# Machine-learning estimates for materials that may not exist (not first-principles results)

Formula, Space group, System, Theory, Remark, Result
Mg3PtZn, C2/c, -, ML-r²SCAN, -, plasma frequency ω_p 5.2 eV
AgAlSe2(103) [I-42d] with a Sc2O2S(0001) [P6_3/mmc] overlayer, -, -, ML-r²SCAN+rVV10 with HSE06 band edges, -, valence band offset ΔE_v (positive if lower in AgAlSe2) -0.7 eV
Y(10-10)/HfS2 monolayer contact, -, -, ML-r²SCAN+rVV10, -, unrelaxed work of adhesion 2.6 J/m^2
BaAu2F12, Pbam, -, ML-r²SCAN+rVV10, -, m_e* 3 m_e
Na2TcF6, P4_2/nmc, -, ML-r²SCAN, without LO-TO splitting, highest-frequency Γ mode without LO–TO splitting 630 cm^-1
amorphous SiO2–HfO2 dielectric stack incorporating a layer of Pm–Nd–O with cation fractions of 75% Pm and 25% Nd, -, -, ML-r²SCAN, a learned potential made the glass; this method failed a lab check; the HfO2 is largely crystalline, shift in threshold voltage -0.56 V
MgAgP3Se7, P2, -, ML-HSEsol, -, ε(0) 10
SrAg5, P6/mmm, -, ML-r²SCAN, -, electrical resistivity at 300 K 8 uOhm cm
Ti4Mn7CrB8, P6_3/mmc, -, ML-r²SCAN, -, average linear thermal expansion coefficient at 300 K 7 10⁻⁶/K
38.6SrO·28.4GeO2·13.6In2O3·19.3HfO2 glass, -, -, ML-r²SCAN, a learned potential made the glass, ε(0) 13
K4Ag6BaF24, P1, -, ML-r²SCAN, -, heat of formation -1.9 eV/atom
1T-TaS2/GeS monolayer contact, -, -, ML-r²SCAN+rVV10, -, unrelaxed work of adhesion 0.3 J/m^2
Bi2O2S(110) [Pnnm] with a CsF(100) [Fm-3m] overlayer, -, -, ML-r²SCAN+rVV10 with HSE06 band edges, -, valence band offset ΔE_v (positive if lower in Bi2O2S) -2.9 eV
Ba3LaInO6, R-3c, for T = 300 K, ML-r²SCAN+rVV10, -, κ_lat without phonon-isotope scattering 3 W/(m·K)
Si9As9Se82 glass, -, -, ML-r²SCAN+D3, a learned potential made the glass, predicted E_g excluding tail states 1.7 eV
(010) NaLiCuP surface, Pmn2_1, from the bulk band edges, ML-HSE06, -, ionization potential (IP) 2.5 eV